At the ML-r2SCAN shifted to the HSE06 gap level, orthorhombic Ba$_{2}$LaTiAg$_{3}$Te$_{7}$ [Pna2$_{1}$, orthorhombic] shows a RI at 589 nm (along c) of 3.6. At the ML-r2SCAN+rVV10 shifted to the HSE06 gap level, Ca3SeS2 [Immm] shows a RI at 589 nm (along c) of 2.3. According to ML-r2SCAN+rVV10 shifted to the HSE06 gap, monoclinic LiNaCeCl$_{6}$ [Pm, monoclinic] has a RI at 589 nm (along c) of 1.9. According to ML-r2SCAN shifted to the HSE06 gap+SOC, monoclinic Cs$_{3}$Mg$_{2}$Cd$_{3}$Br$_{6}$Cl$_{7}$ [P2$_{1}$, monoclinic] has a RI at 589 nm (along c) of 1.8. At the ML-r2SCAN shifted to the HSE06 gap level, monoclinic LiGe$_{3}$As$_{2}$H$_{3}$O$_{13}$ [C2, monoclinic] shows a RI at 589 nm (along c) of 1.7. According to ML-r2SCAN shifted to the HSE06 gap, LiGeIO6 [P312] has a RI at 589 nm (along c) of 1.8. At the ML-r2SCAN shifted to the HSE06 gap level, orthorhombic CaYAgSe$_{2}$S [Cmcm, orthorhombic] shows a RI at 589 nm (along c) of 2.8. According to ML-r2SCAN shifted to the HSE06 gap, tetragonal Na$_{2}$InBS$_{4}$ [I$\bar{4}$, tetragonal] has a RI at 589 nm (along c) of 2.2.